The room-temperature ML-estimated melting temperature T_m of Rb0.29Cs0.71Cl is 860 K.
The ML-estimated band gap of RbSn4As3S12 lies near 2.4 eV.